A fitted model's guesses for possibly hypothetical materials

Within ML-r2SCAN, C₄₉-TiSi₂ deposited on Ga₂AsP(001) is found to have an interfacial energy per unit area (γ_int) of 0.72 J/m^2.

Within ML-r2SCAN, AuZn deposited on SiGe(001) is found to have an interfacial energy per unit area (γ_int) of 0.74 J/m^2.

ScCu₂Ga deposited on AlSb(001) was studied in ML-r2SCAN, where its interfacial energy per unit area (γ_int) equals 0.27 J/m^2.

Within ML-r2SCAN, Rh2Sb on Si(001) is found to have an interfacial energy per unit area (γ_int) of -0.77 J/m^2.

Co deposited on H-terminated diamond(001) was studied in ML-r2SCAN, where its interfacial energy per unit area (γ_int) equals 3.26 J/m^2.

La4Rh3 on Ge(110) was studied in ML-r2SCAN, where its interfacial energy per unit area (γ_int) equals -0.74 J/m^2.

Er5Si3 on ZnO(0001) was studied in ML-r2SCAN, where its interfacial energy per unit area (γ_int) equals -5.07 J/m^2.

Ta3Au on Cd2SeTe(001) was studied in ML-r2SCAN, where its interfacial energy per unit area (γ_int) equals 0.71 J/m^2.